A machine-learned model estimated all of the following values to approximate the stated functional; they are not calculations or measurements. Some random noise has been added.

For the Si2Bi2V cluster in diamond-cubic Ge (Fd-3m), surrogate DFT-HSE06 gives the total complex binding energy (summed formation energies of the neutral constituents minus that of the neutral cluster) as about 3.2 eV.
Going by surrogate DFT-HSE06, the binding energy (positive if bound) for neutral pair from neutral constituents for a substitutional Zn impurity next to a substitutional P impurity (Zn_Si–P_Si) in Si should be 1.9 eV.
The predicted Eb (neutral defects, energy cost of separating the pair) for Pt on Si's site next to interstitial Mn in diamond cubic Si (Fd-3m), using surrogate DFT-HSE06, is 1.72 eV.
If you need the Eb (energy released on pairing) for neutral defects for B_Ge-F_Si in zinc-blende SiGe (F-43m, No. 216, alloy with ordered site occupancy), surrogate DFT-HSE06 gives 1.2 eV.
